Predictions of a model fitted to DFT for real and hypothetical materials (not first-principles results)

- tetragonal MgIn2SnSb4 (space group I-42m), at 300 K: ML-r2SCAN+rVV10 lattice contribution to thermal conductivity in the isotopically pure limit 8.0 W m-1 K-1
- tetragonal Mn7CrTeH3O18 (space group P4mm): ML-r2SCAN+U (remark: without LO-TO splitting) highest-frequency Γ mode without LO–TO splitting 2932 cm^-1
- Pd5PuI2 (2L): ML-r2SCAN+rVV10 (remark: this method failed a lab check) interlayer separation energy 0.374 J m-2
- FrGaTe2 (space group I4/mcm), (111) surface: an ML model of the study of adsorption in HSE06+D4 (starting from r2SCAN's structures) E_ads of CO (HSE06+D4) -0.33 eV